{"compound": "film of tetragonal SrWO4 (101) on monoclinic BiVO4 (110)", "method": "ML-r²SCAN+rVV10 with HSE06 band edges", "valence band lineup (film measured from the substrate) [eV]": -1.05}
{"compound": "Cmc21 Cs2S3(110) on Fd-3m Si(111)", "method": "ML-r²SCAN+rVV10 with HSE06 band edges", "valence band lineup (film measured from the substrate) [eV]": -0.70}
{"compound": "film of tetragonal AlInAs2 (100) [zincblende (110)] on hexagonal WS2 (0001)", "method": "ML-r²SCAN+rVV10 with HSE06 band edges", "valence band lineup (film measured from the substrate) [eV]": 0.14}
{"compound": "Cmme Pb2OClF(010) on F-43m GaAs(110)", "method": "ML-r²SCAN+rVV10 with HSE06 band edges", "valence band lineup (film measured from the substrate) [eV]": -2.36}
{"compound": "film of tetragonal BaTiO3 (110) on NaCl-type TmN (100)", "method": "ML-r²SCAN+rVV10 with HSE06 band edges", "remark": "4f levels left out", "valence band lineup (film measured from the substrate) [eV]": -2.90}
{"compound": "film of hexagonal MgTe (10-10) on tetragonal InGaSb2 (100) [zincblende (110)]", "method": "ML-r²SCAN+rVV10 with HSE06 band edges", "valence band lineup (film measured from the substrate) [eV]": -1.39}
{"compound": "film of B1 KF (100) on rhombohedral MnTiO3 (01-12)", "method": "ML-r²SCAN+rVV10 with HSE06 band edges", "valence band lineup (film measured from the substrate) [eV]": -4.49}
{"compound": "film of rhombohedral Sb2Te2Se (0001) on SiO2 (110) (I-42d)", "method": "ML-r²SCAN+rVV10 with HSE06 band edges", "valence band lineup (film measured from the substrate) [eV]": 4.15}
{"compound": "P212121 BaSiO3(001) on P-43m Cu3NbS4(100)", "method": "ML-r²SCAN+rVV10 with HSE06 band edges", "valence band lineup (film measured from the substrate) [eV]": -1.53}
{"compound": "Pbcn CaNb2O6(010) on I-42m Cu2ZnGeS4(001)", "method": "ML-r²SCAN+rVV10 with HSE06 band edges", "valence band lineup (film measured from the substrate) [eV]": -3.45}
{"compound": "film of hexagonal NaO (0001) on trigonal Ho2O2Se (0001)", "method": "ML-r²SCAN+rVV10 with HSE06 band edges", "remark": "4f levels left out", "valence band lineup (film measured from the substrate) [eV]": -1.26}
{"compound": "film of rhombohedral NiTiO3 (0001) on monoclinic La2Si2O7 (001)", "method": "ML-r²SCAN+rVV10 with HSE06 band edges", "valence band lineup (film measured from the substrate) [eV]": 0.89}
{"compound": "film of cubic KBr (110) on TiO2 (100) (P4_2/mnm)", "method": "ML-r²SCAN+rVV10 with HSE06 band edges", "valence band lineup (film measured from the substrate) [eV]": 0.54}
{"compound": "film of orthorhombic InI (010) on tetragonal InGaP2 (100) [zincblende (110)]", "method": "ML-r²SCAN+rVV10 with HSE06 band edges", "valence band lineup (film measured from the substrate) [eV]": 0.17}
{"compound": "film of hexagonal InGaO3 (11-20) on tetragonal CuGaSe2 (110), fit 2", "method": "ML-r²SCAN+rVV10 with HSE06 band edges", "valence band lineup (film measured from the substrate) [eV]": -2.56}
{"compound": "film of orthorhombic Ba2ZnAs2 (010) on NaMnF3 (100) (Pm-3m)", "method": "ML-r²SCAN+rVV10 with HSE06 band edges", "valence band lineup (film measured from the substrate) [eV]": 2.68}